Within ML-r2SCAN+rVV10 with HSE06 band edges, Na(110) deposited on spinel-structured ZnGa2O4(001) is found to have an electron barrier of 0.1 eV.